Q: What does ML-r2SCAN give for the (111) surface of Zr4TcYN2 (Pmmn)?
A: The work function is 3.27 eV.